Learned estimates of DFT results for materials that may not exist

ML-DFT (r2SCAN) gives Ca3Pt4Zn7 (C2/m) an opaque-surface solar absorptance α_sol of 31.4 %.
ML-r2SCAN+rVV10 predicts that Ba(HF)2(PF6)2 (P-1, triclinic) has a density of 3.25 g/cm3.
ML-DFT (r2SCAN) predicts that In2Ga7Sc (P-31m, trigonal) has an imaginary permittivity ε″ at 633 nm of 31.1.
ML-DFT (r2SCAN) gives Y2Sc4Os3C3 (C2/c, monoclinic) an E_coh of 6.50 eV atom⁻¹.
ML-r2SCAN+rVV10 predicts that Y2Ag3ScS6 (C2/m, monoclinic) has a density of 4.76 g/cm3.
ML-r2SCAN+U predicts that Cs5NaCrW4S4O14 (P-1, triclinic) has a volume of 22.9 Å^3/atom.
ML-DFT (r2SCAN) predicts that a neutral Ti-site vacancy in Ag2TiTe3 (C2/m, monoclinic) (Ti-rich limit) has a ΔE_f without atomic relaxation of 3.63 eV.
ML-DFT (r2SCAN) predicts that Y2PtIrGe4 (Amm2, orthorhombic) has a volume-normalized absorption cross section of a small nanosphere in water (400–700 nm) of 17.2 μm²/μm³.
ML-r2SCAN shifted to the HSE06 gap predicts that Li3YRh2O6 (C2/m, monoclinic) has an energy at which direct absorption first reaches 10 per micrometre of 3.97 eV.
ML-r2SCAN+rVV10 predicts that CaAl2Se2S2 (Cccm, orthorhombic) (evaluated at temperature T = 300 K) has an off-diagonal contribution to lattice thermal conductivity in percent of 11.4.
ML-r2SCAN shifted to the HSE06 gap predicts that BaCdGe2O6 (Pmn21, orthorhombic) has a V-number of 38.6.
ML-DFT (r2SCAN) gives Al2V3Sn (P63/mmc, hexagonal) a reflectance (λ = 650 nm) of 51.7 %.